Formula	Symmetry	System	Theory	Remark	Result
LaInTe3	P-4m2	-	ML-r2SCAN+rVV10	-	enthalpy of formation -1.12 eV per atom
LiCuCO<sub>3</sub>	P2<sub>1</sub>/c	H interstitial (H<sub>i</sub>)	ML-r2SCAN with HSE06 band edges	further charges may be stable	acceptor ionization energy (−1/0) 1.60 eV
amorphous Fe<sub>0.49</sub>La<sub>0.26</sub>Al<sub>0.25</sub>	-	-	ML-r2SCAN	a learned potential made the glass	mass density 5.92 g cm⁻³
amorphous W65Mg28Zr4Sr3 oxynitride with 15% N	-	-	ML-r2SCAN+rVV10	a learned potential made the glass	E<sub>form</sub> -2.28 eV per atom
amorphous Pb<sub>0.66</sub>Y<sub>0.13</sub>La<sub>0.11</sub>Hf<sub>0.1</sub>O<sub>1.22</sub>	-	-	ML-r2SCAN+rVV10	a learned potential made the glass	tensile modulus 43.9 GPa
BaHf<sub>x</sub>Sn<sub>1−x</sub>O<sub>3</sub> (x = 0.25)/La<sub>x</sub>Bi<sub>1−x</sub>YO<sub>3</sub> (x = 0.5) interface grown on BaHf<sub>0.25</sub>Sn<sub>0.75</sub>O<sub>3</sub>(001)	-	-	an ML model of a dielectric-dependent hybrid+SOC	this method failed a lab check	conduction band offset of the second layer with respect to the first layer 1.19 eV
CsTmS<sub>2</sub>(01-12) slab	R-3m	from the bulk band edges	ML-HSE06	4f levels left out	ionisation energy 5.00 eV
KRbWBr<sub>4</sub>Cl<sub>2</sub>	P2<sub>1</sub>/m	-	ML-r2SCAN+U+rVV10	-	effective mass of electrons 4.9 m₀